Within ML-r2SCAN+rVV10, the (110) surface of Ca15Mg6Sb4P2S12 (C2221) is found to have an IP of 3.9 eV. Within ML-r2SCAN+rVV10, the (210) surface of Ag2HgGeSe4 (Pmn21) is found to have an IP of 5.5 eV. The (110) face of Ti3N4 (I-43d) was studied in ML-DFT-r2SCAN, where its IP equals 4.5 eV. Within ML-DFT-r2SCAN, the (-111) surface of ScAl2GaSi3O12 (P-1) is found to have an IP of 7.6 eV. The (0001) face of H6Si4O5 (P321) was studied in ML-DFT-r2SCAN, where its IP equals 7.3 eV. Within ML-r2SCAN+rVV10, the (111) face of InCs2Br5 (Pnma) is found to have an IP of 6.2 eV. Within ML-DFT-r2SCAN, the (112) face of Ta3YGe2O11 (P-1) is found to have an IP of 6.3 eV. The (10-110) face of Ni4HgO5 (R-3m) was studied in ML-r2SCAN+U, where its IP equals 5.1 eV.